Machine-learning estimates, not calculations

formula; theory; remark; result
Ag(001) coating on caesium chloride-type RuSi(110); ML-predicted r2SCAN+rVV10; this method has passed no lab check, and failed one on pairs that react; separation work 2.33 J/m²
Na₂HgO₂(110) (I4/mmm) on top of GeTe(110) (Fm-3m); ML-predicted r2SCAN+rVV10; -; ideal work of separation (W_sep) 0.49 J/m²
Cmcm CaAg(010) on Pmmn TaNi3(010); ML-predicted r2SCAN+rVV10; -; ideal work of separation (W_sep) 2.71 J/m²
KTbS₂(10-14) (R-3m) on top of PtAs₂(110) (Pa-3); ML-predicted r2SCAN+rVV10; -; ideal work of separation (W_sep) 0.68 J/m²
TaO₂(101) (P4₂/mnm) on top of NbN(10-10) (P-6m2); ML-predicted r2SCAN+rVV10; -; ideal work of separation (W_sep) 2.64 J/m²
MnIr(112) (P4/mmm) on top of VB(111) (Cmcm); ML-predicted r2SCAN+rVV10; -; ideal work of separation (W_sep) 4.52 J/m²
Fm-3m ZrO2(110) on P-1 HfZrO4(001) [baddeleyite (001)]; ML-predicted r2SCAN+rVV10; -; ideal work of separation (W_sep) 2.01 J/m²
MnIr(110) (P4/mmm) on top of HgCdTe₂(100) (P-4m2) [zincblende (110)]; ML-predicted r2SCAN+rVV10; this method failed a lab check: work of separation; ideal work of separation (W_sep) 1.91 J/m²
As(0001) (R-3m) on top of Li₂O(111) (Fm-3m); ML-predicted r2SCAN+rVV10; this method failed a lab check: work of separation; ideal work of separation (W_sep) 0.3 J/m²
Pnma MoGe2(001) on Im-3m V(100); ML-predicted r2SCAN+rVV10; -; ideal work of separation (W_sep) 4.91 J/m²
Ca(111) coating on MnP-type NiGe(111); ML-predicted r2SCAN+rVV10; this method has passed no lab check, and failed one on pairs that react; separation work 2.26 J/m²
Ce(001) coating on rock salt-type TiN(110); ML-predicted r2SCAN+rVV10; this method has passed no lab check, and failed one on pairs that react; separation work 3.43 J/m²
NiAl(111) (Pm-3m) on top of Pd₃Te₂(021) (Cmcm); ML-predicted r2SCAN+rVV10; -; ideal work of separation (W_sep) 2.93 J/m²
ZrGe(001) (Pnma) on top of Hf₂Si(101) (I4/mcm); ML-predicted r2SCAN+rVV10; -; ideal work of separation (W_sep) 2.91 J/m²
W(110) (Im-3m) on top of PtTe(0001) (R-3m); ML-predicted r2SCAN+rVV10; -; ideal work of separation (W_sep) 2.13 J/m²
TaB(010) (Cmcm) on top of NbN(10-10) (P-6m2); ML-predicted r2SCAN+rVV10; -; ideal work of separation (W_sep) 4.14 J/m²
Os(0001) (P6₃/mmc) on top of LaPb₃(110) (Pm-3m); ML-predicted r2SCAN+rVV10; -; ideal work of separation (W_sep) 2.62 J/m²
Pa-3 PdAs2(111) on P63/mmc Ta2GaC(0001); ML-predicted r2SCAN+rVV10; -; ideal work of separation (W_sep) 3.8 J/m²
LaOCl(001) (P4/nmm) on top of YPO₄(110) (I4₁/amd); ML-predicted r2SCAN+rVV10; -; ideal work of separation (W_sep) 0.46 J/m²
Sn(100) coating on molybdenum disilicide-type WSi₂(110); ML-predicted r2SCAN+rVV10; this method has passed no lab check, and failed one on pairs that react; separation work 1.76 J/m²
Fm-3m PtSn2(111) on R3m Sb2TeSe2(0001); ML-predicted r2SCAN+rVV10; this method failed a lab check: work of separation; ideal work of separation (W_sep) 0.38 J/m²
Y₂BiO₂(103) (I4/mmm) on top of CuI(110) (F-43m); ML-predicted r2SCAN+rVV10; this method failed a lab check: work of separation; ideal work of separation (W_sep) 0.64 J/m²
NbRu(101) (P4/mmm) on top of AlSb(100) (F-43m); ML-predicted r2SCAN+rVV10; this method failed a lab check: work of separation; ideal work of separation (W_sep) 2.57 J/m²
I4/m Zr5Te4(110) on Fm-3m Na2S(110); ML-predicted r2SCAN+rVV10; this method failed a lab check: work of separation; ideal work of separation (W_sep) 0.58 J/m²